Estimated by a model fitted to DFT

formula & space group & system & method & remark & result \\
\hline
monoclinic zirconia & P2$_{1}$/c & Cr interstitial next to Ge substituting for Zr (Cr$_{\mathrm{i}}$–Ge$_{\mathrm{Zr}}$) & ML-HSE06 & shallow levels aren't counted & (2+/3+) CTL above the VBM 1.89 eV \\
monoclinic hafnium oxide & - & N interstitial next to P substituting for Hf (N$_{\mathrm{i}}$–P$_{\mathrm{Hf}}$) & ML-predicted HSE06 & - & binding energy for P$_{\mathrm{Hf}}$′ + N$_{\mathrm{i}}$′′′ → (P$_{\mathrm{Hf}}$-N$_{\mathrm{i}}$)′′′′ (positive if bound) 0.73 eV \\
ordered ferroelectric HZO & - & Fe hopping between interstitial positions, +2 charge state & ML-r²SCAN & - & migration barrier 2.42 eV \\
3C-silicon carbide & - & N substituting for C next to Au substituting for Si (NC–AuSi) & ML-estimated HSE06 & - & binding energy for neutral pair from neutral constituents (positive if bound) 2.81 eV \\
sapphire (alumina) & - & P substituting for O next to Ge substituting for Al (PO–GeAl) & surrogate HSE06 & - & binding energy for E$_{F}$ = E$_{v}$ + E$_{g}$/2 (positive if bound) 1.82 eV \\
c-silicon & - & substitutional Pd next to substitutional Au (PdSi–AuSi) & ML-predicted HSE06 & - & binding energy for E$_{F}$ = E$_{v}$ + E$_{g}$/2 (positive if bound) 1.51 eV \\
rutile germanium dioxide & - & Br hopping between interstitial positions, +1 charge state & ML-estimated HSE06 & - & migration barrier 0.64 eV \\